Surrogate-model predictions

formula; space group; system; theory; result
Si; Fd-3m; Fe_Si + V_Si complex, q = +1, diamond-cubic; ML-estimated HSE06; migration energy 1.43 eV
BeO; -; interstitial Ti atoms with charge +1, wurtzite; estimated HSE06; long-range migration barrier 1.49 eV
HfO2; P21/c; Ti(i) carrying total charge 0, monoclinic; ML-predicted r2SCAN; hopping barrier for long-range diffusion 2.53 eV